Learned estimates of DFT results (not calculations).

[ML-HSE06] monoclinic MgSO4·H2O [C2/c], C replacing O (remark: further charges may be stable): acceptor level (−/0) above Ev = 3.8 eV
[ML-r2SCAN with HSE06 band edges] ZnInHfN3 [P63mc], interstitial N (remark: further charges may be stable): acceptor level (−/0) above Ev = 1.4 eV
[ML-HSE06] AlVO4 [P-1], Si on V's site (remark: further charges may be stable): acceptor level (−/0) above Ev = 1.2 eV
[ML-DD-RSH-CAM] AgCuCdSiS4 [I-4], V on Si's site (remark: further charges may be stable): acceptor level (−/0) above Ev = 1.2 eV
[ML-HSE06] monoclinic Ba2Ti4O9F2 [C2/m], Ti vacancy (remark: further charges may be stable): acceptor level (−/0) above Ev = 1.6 eV
[ML-r2SCAN with HSE06 band edges] tetragonal Zn2SnSiAs4 [I-4], Al replacing Si (remark: further charges may be stable): acceptor level (−/0) above Ev = 0.0 eV
[ML-HSE06] rhombohedral HgGa4As4Te [R3m], N replacing Te (remark: further charges may be stable): acceptor level (−/0) above Ev = 0.0 eV
[ML-r2SCAN+rVV10 with HSE06 band edges] orthorhombic Ag3NbSe4 [Pna2_1], Nb-on-Ag antisite (remark: further charges may be stable): acceptor level (−/0) above Ev = 1.7 eV
[ML-HSE06] double perovskite La2MgPtO6, F replacing O (remark: further charges may be stable): acceptor level (−/0) above Ev = 2.6 eV
[ML-HSE06] BaZnAsF [P4/nmm], O on F's site (remark: further charges may be stable): acceptor level (−/0) above Ev = 0.0 eV
[ML-DD-RSH-CAM] SrZr(PO4)2 [P-1], Hf on Zr's site (remark: further charges may be stable): acceptor level (−/0) above Ev = 7.1 eV
[ML-r2SCAN+rVV10 with HSE06 band edges] hexagonal La3CuSnSe7 [P6_3], Al replacing Sn (remark: further charges may be stable): acceptor level (−/0) above Ev = 0.2 eV